Rough figures, taken from calculations and perturbed at random

approximate HSE06 gives an Al–O defect pair ($\mathrm{Al_{Si}}$–$\mathrm{O_{C}}$) in 4H-SiC (P6$_3$mc) an association energy (energy cost of separating the pair) for ($\mathrm{Al_{Si}}$-$\mathrm{O_{C}}$)$^{1-}$ from $\mathrm{Al_{Si}}^{1-}$ + $\mathrm{O_{C}}^{0}$ of 0.47 eV.

approximate HSE06 gives a C–Fe defect pair ($\mathrm{C_{N}}$–$\mathrm{Fe_{Ga}}$) in hexagonal GaN an association energy (energy cost of separating the pair) for ($\mathrm{C_{N}}$-$\mathrm{Fe_{Ga}}$)$^{1-}$ from $\mathrm{C_{N}}^{1-}$ + $\mathrm{Fe_{Ga}}^{0}$ of -0.32 eV.